# Values estimated by a neural network for known or invented materials (not first-principles results)

Cu1 Sc5 Se4 (I4/m)
functional: ML-DFT-r2SCAN
magnetisation: 0.012 T

As1 Ir2 Ta1 (Pmmn)
functional: ML-DFT-r2SCAN
magnetisation: 0.021 T

Fe3 Ga1 O8 Te1 (P31m)
functional: ML-r²SCAN+U
magnetisation: 0.006 T

YMgNiFeO6 (Pc)
functional: ML-r²SCAN+U
magnetisation: 0.522 T

Al1 Co2 Ti1 (Fm-3m)
functional: ML-DFT-r2SCAN
magnetisation: 0.000 T

Bi2 Co1 Pb2 Pt5 Se4 (P2/m)
functional: ML-DFT-r2SCAN
magnetisation: 0.015 T

Al1 Fe1 Ti3 (Pm-3m)
functional: ML-DFT-PBEsol
magnetisation: 0.064 T

Co3Zn (Pm-3m)
functional: ML-DFT-r2SCAN
magnetisation: 1.370 T